Estimates, from a fitted model

For each compound: ML-estimated specific electrical resistance [μΩ-cm]; ML-estimated bulk modulus B [GPa]; ML-estimated characteristic Debye temperature [kelvins]; ML-estimated energy of formation [eV atom⁻¹]; ML-estimated point of fusion [K]
TiWOC 108 264 510 -1.34 2343
V0.96Pd0.04RhSi 257 209 490 -0.70 1882
Hf1.88Cu0.12NiP 96 170 340 -0.99 2061
cubic S2W3C [P4132, #213] 173 192 300 -0.34 2014
PrHfCoGe5 82 106 310 -0.60 1418
GdAl0.8Si1.2 70 82 370 -0.67 1706
YbFe 87 54 200 -0.05 1126
YNi4Au2 38.6 155 300 -0.35 1539